Estimated by a model fitted to DFT

## zinc-blende GaSb, interstitial Ru atom [0]
ML-predicted r2SCAN results
migration barrier: 0.82 eV

## polar orthorhombic HfO2, Ti_Hf-Cu_i pair
surrogate HSE06 results
binding energy for Ti_Hf(0) + Cu_i(+3) → Ti_Hf–Cu_i(+3): 0.63 eV

## 4H-SiC (space group P63mc), Ga at a C site paired with Ti on the Si site
surrogate HSE06 results
binding energy associated with Ga_C(+2) + Ti_Si(0) → Ga_C–Ti_Si(+2): 0.76 eV

## α-Al2O3 (space group R-3c), Fe on Al's site next to N on O's site
ML-estimated HSE06 results
neutral-state association energy: 0.58 eV